Values estimated by a neural network for real and hypothetical materials (not calculations):

## orthorhombic MgCoH<sub>24</sub>Rh<sub>12</sub>C<sub>32</sub>S<sub>8</sub> (#38)
ML-r2SCAN+rVV10 results
spin polarisation at the Fermi level: -20 %

## monoclinic SrHSO<sub>5</sub> (#14)
ML-DFT-r2SCAN results
predicted hydrostatic deformation potential of the lowest direct gap (dE/d ln V): -4.89 eV

## tetragonal Ti<sub>5</sub>AgAu (#123)
ML-DFT-r2SCAN results
total density of states (TDOS) at E<sub>F</sub>: 0.66 per eV per atom

## orthorhombic MgSc<sub>8</sub>Pd<sub>2</sub>O<sub>15</sub> (#35)
ML-DFT-HSE06 results
predicted smallest direct gap: 3.17 eV

## tetragonal Ta<sub>5</sub>CoRh<sub>2</sub> (#115)
ML-DFT-r2SCAN results
current spin polarization: -2 %

## rhombohedral Y<sub>2</sub>Cr<sub>4</sub>Ni<sub>2</sub>MoO<sub>18</sub> (#146)
ML-r2SCAN+U results
density-of-states mass of conduction electrons: 7.9 m₀

## monoclinic Ti<sub>2</sub>CuSiAg (#3)
ML-DFT-r2SCAN results
abs. cross section per particle volume (small sphere in water, 400–700 nm): 15.9 μm²/μm³

## Na4BiSb4Se5S5 (Cm)
ML-DFT-HSE06 results
predicted smallest direct gap: 0.89 eV